Estimates, from a fitted model

For each compound: ML-estimated hardness [gigapascals]; ML-estimated bulk modulus [GPa]; ML-estimated Debye temperature [K]; ML-estimated isotropic shear modulus [GPa]
K8TiP4 1.56 20.3 230 9.4
ScRh3B0.86C0.14 9.6 210 400 94
Mg4IrNiSi2 6.3 94 450 66
rhombohedral Zn25Bi21 (R-3c) 1.46 44.6 160 19.0
La0.85Er0.15 0.479 29.3 150 15.6
EuB5.3Au0.7 19.1 157 490 101
orthorhombic Pr2B3 (Cmcm) 9.5 103 410 65
Mn5Ni3 3.56 99 400 63
TbNi3C 5.8 153 310 61
In0.28Bi1.72Pt 3.50 97 170 28.4
ErH9C3 1.82 22.9 360 14.4
La0.7Ho2.3NbO7 8.5 138 430 77
rhombohedral Nb0.54Co0.37Al0.081Se0.009 (R-3m) 10.6 206 360 71
K2Al(PO3)2 5.8 64 490 37.5
Ta0.14Y0.86C 10.6 136 490 85
YbAl1.4Si0.6 5.00 78 320 47.2
Co3Sn4 5.8 122 320 60
Ti0.96Zr0.04 2.17 104 390 44.6
Pt5InPb8 2.88 92 160 25.0
BaCeAgS3 2.16 51 240 26.2
SiNi2Ir 6.4 251 310 73
Si136P24 9.4 89 580 62
Y6InAl7Fe2Ge4 6.1 89 370 56
Fe0.25Mn0.25Cd0.25Sb0.017In0.153AsSe3 1.57 32.5 190 15.3
MgIn2GeS6 3.00 37.9 260 19.1
Cu3Co 2.69 145 360 54
Er12S 1.06 50.1 190 27.3
Sr3ZnNb2O9 8.7 146 400 62
Gd3Ni2Sb3O14 9.8 169 450 81
NdZrAs 5.2 87 270 44.5
Zr3Sb2 5.3 105 260 51
MnNbCrCoNi 4.99 162 370 78